Estimates for ideal, clean interfaces

trigonal Ta2C(0001)/cubic K2Se(110); ML-predicted r2SCAN+rVV10 (remark: this method failed a lab check: work of separation); work of separation: 1.16 J/m²